Surrogate-model predictions

ML-r2SCAN+rVV10 gives tetragonal Nb4N5(100)/orthorhombic Hf3AlN(010) a work of separation of 4.26 J/m².
ML-r2SCAN+rVV10 predicts that cubic BaMoO3(110)/hexagonal Mg(0001) has a work of separation of 1.29 J/m².
ML-r2SCAN+rVV10 gives cubic NdCd(110)/rhombohedral MgTiO3(01-12) (remark: this method failed a lab check: work of separation) a work of separation of 1.41 J/m².
ML-r2SCAN+rVV10 predicts that tetragonal BaTiO3(110)/tetragonal AgAuF4(110) has a work of separation of 1.18 J/m².
ML-r2SCAN+rVV10 gives tetragonal HgCdTe2(001) [zincblende (100)]/cubic MgO(100) a work of separation of 0.33 J/m².
ML-r2SCAN+rVV10 predicts that Im-3m Nb(100) on I-43d Cu15Si4(110) has a work of separation of 3.94 J/m².
ML-r2SCAN+rVV10 gives Pm-3m Ti3AlC(100) on Fm-3m Fe3Al(110) a work of separation of 3.81 J/m².
ML-r2SCAN+rVV10 gives orthorhombic BaSiN2(010)/cubic K2Se(110) a work of separation of 0.43 J/m².
ML-r2SCAN+rVV10 gives hexagonal TaS2(0001)/rhombohedral TeO3(11-20) (remark: this method failed a lab check: work of separation) a work of separation of 1.02 J/m².
ML-r2SCAN+rVV10 predicts that tetragonal NbRu(101)/trigonal TiS2(0001) (remark: this method failed a lab check: work of separation) has a work of separation of 2.55 J/m².
ML-r2SCAN+rVV10 predicts that cubic Cr3Si(110)/monoclinic BiO2(100) (remark: this method failed a lab check: work of separation) has a work of separation of 3.65 J/m².
ML-r2SCAN+rVV10 predicts that hexagonal Be(0001)/trigonal Ba5Nb4O15(0001) (remark: this method failed a lab check: work of separation) has a work of separation of 0.51 J/m².
ML-r2SCAN+rVV10 predicts that rhombohedral Ti5Al2C3(0001)/orthorhombic Cr3C(010) has a work of separation of 5.5 J/m².
ML-r2SCAN+rVV10 predicts that tetragonal Sr2TiO4(110)/tetragonal AgAuF4(101) has a work of separation of 0.99 J/m².
ML-r2SCAN+rVV10 gives Pbcn FeAl3Si2(100) on Im-3m Cs(100) a work of separation of 0.9 J/m².
ML-r2SCAN+rVV10 predicts that Be(0001) on GaN(11−20) (wurtzite structure) (remark: this method failed its lab check) has a work of separation of 1.9 J/m².
ML-r2SCAN+rVV10 gives tetragonal TiAl(101)/orthorhombic Sr2Ge(001) (remark: this method failed a lab check: work of separation) a work of separation of 1.49 J/m².
ML-r2SCAN+rVV10 gives Cmcm Hf3AlN(010) on P-62m Pd2Si(0001) a work of separation of 4.33 J/m².
ML-r2SCAN+rVV10 gives tetragonal NbAs(103)/monoclinic Cu6Sn5(001) a work of separation of 1.73 J/m².
ML-r2SCAN+rVV10 predicts that cubic BP(110)/orthorhombic SrTa2O6(100) has a work of separation of 1.21 J/m².
ML-r2SCAN+rVV10 predicts that Fm-3m Cu(100) on Pm-3m Mg3NF3(100) (remark: this method failed a lab check: work of separation) has a work of separation of 1.17 J/m².
ML-r2SCAN+rVV10 gives tetragonal CuAlSe2(101)/cubic ZnTe(110) a work of separation of 0.51 J/m².
ML-r2SCAN+rVV10 gives cubic NiMnSb(110)/tetragonal ZnSnP2(110) (remark: this method failed a lab check: work of separation) a work of separation of 1.95 J/m².
ML-r2SCAN+rVV10 predicts that HfO2(001) (Pbca)/tetragonal K2PdCl4(001) has a work of separation of 0.29 J/m².